Properties predicted by machine learning for known or invented materials:

Within ML-r²SCAN+rVV10, Li2KPaS4 (P2/m) is found to have a CBM effective mass of 8.6 m₀. ZnSiF6 (R-3) was studied in ML-r2SCAN meta-GGA, where its CBM effective mass equals 0.57 m₀. La2Ti4Sb2WO17 (Cc) was studied in ML-r2SCAN meta-GGA, where its CBM effective mass equals 4.0 m₀. Within ML-r²SCAN+rVV10, Sm2Hg2W3O12(SeO4) (P21, No. 4) is found to have a CBM effective mass of 2.51 m₀.